Properties predicted by machine learning for possibly hypothetical materials (not first-principles results)

With ML-DFT (r2SCAN), we obtain for YLu3Ge4O14 (R-3m) a B_0 of 219 GPa.
With ML-hybrid DFT (HSE06), we obtain for a-Ga58S16Si26 (remark: a learned potential made the glass) an estimated band gap excluding tail states of 2.0 eV.
Calculations on the CeKRb2Br6(001) surface (P21/c) (from the bulk band edges) with ML-hybrid DFT (HSE06) yield a valence band maximum below the vacuum level of 5.8 eV.
With ML-DFT (r2SCAN), we obtain for Au3K5Rb2O2 (P3m1) an electron effective mass of 0.5 m_0.
With ML-DFT (r2SCAN), we obtain for PaGeSb (P4/nmm) a ρ(300 K) of 32 μΩ-cm.
Calculations on NiUCl6 (C2/m) with ML-r2SCAN+rVV10 yield an estimated bandgap energy of 0.9 eV.
Calculations on the junction between ZnxCd1−xSe (x = 0.375) and Zn0.5625Cd0.25Mg0.1875Se, coherently strained to (001)-oriented Zn0.5Cd0.5Se with ML-HSE06 + SOC (remark: this method failed a lab check) yield a conduction band offset (Zn0.5625Cd0.25Mg0.1875Se relative to Zn0.375Cd0.625Se) of 0.4 eV.
Calculations on the RhLaP2(131) surface (Cmmm) with ML-DFT (r2SCAN) yield a work function of 3.7 eV.
Calculations on a-Sr0.45B0.29Al0.26OxNy (N/(N+O) = 0.12) with ML-r2SCAN with HSE06's shift (remark: a learned potential made the glass; this method failed a lab check) yield an estimated optical band gap (Tauc) of 4.7 eV.
With ML-r2SCAN+rVV10 with HSE06 band edges, we obtain for Rh(001) on LaScO3(001) (orthorhombic perovskite structure) an E_c − E_F at the interface of 2.7 eV.
Calculations on the Au2Ca8N3(001) surface (C2/m) with ML-RPBE yield a ΔE_ads(OH) at the RPBE level of -2.1 eV.
Calculations on La3TaO7(001) (Cmcm)/MgF2(100) (P42/mnm) with ML-r2SCAN+rVV10 with HSE06 band edges yield a valence band offset (La3TaO7 relative to MgF2) of 3.7 eV.
Calculations on amorphous Pr1O0.6N0.6 on monolayer WS2 with ML-r2SCAN with hybrid band edges (remark: a learned potential made the glass; this method failed a lab check; 4f levels left out) yield a conduction band offset (Pr1O0.6N0.6 relative to WS2) of 1.5 eV.
With ML-DFT (r2SCAN), we obtain for Mn6Co20Sb5Rh4 (Immm) an estimated bandgap energy of 0.0 eV.
Calculations on FeNbLi2SbSe2O10 (P21/c) with ML-r2SCAN+U yield an electron effective mass of 4 m_0.
Calculations on the lead nickel tungstate(001) surface (I-42m) (from the bulk band edges) with ML-hybrid DFT (HSE06) yield a valence band maximum below the vacuum level of 5.8 eV.